Estimates, from a fitted model

Columns: ML-estimated index of refraction; ML-estimated characteristic Debye temperature [K]; ML-estimated bulk modulus B [GPa]; ML-estimated energy gap [eV]
NaGaGeH2O5 1.6 400 53 5.1
K0.04Cs0.96Cl 1.6 170 17.9 8.1
TbCuTe2ClO6 2.0 270 47.0 2.5
Al0.86Fe0.14N 2.1 820 193 3.6
Tb2HgO4 2.1 270 119 3.2
TbSb2H4NO7 1.9 290 43.3 3.6
VAg3S4 2.6 180 30.9 1.3
Fe3P3.8Cl0.2H12N2O16 (P2_1/c) 1.6 440 46.8 3.3
In0.02Ga0.98CuSe2 2.9 260 66 1.6
CsScS2O8 1.6 340 28.2 6.0
(CH4)2PdCl4 (P4/mmm) 1.7 200 10.4 3.0
K2TiI6 2.4 110 12.1 1.1
Rb2Zn2(TeO4)3 1.8 350 92 3.0
KGaS2 (potassium thiogallate) 2.0 250 31.5 3.7
NO2As0.75Sb0.25F6 1.4 210 11.8 5.1
Sr(HO)2 1.6 340 31.8 6.2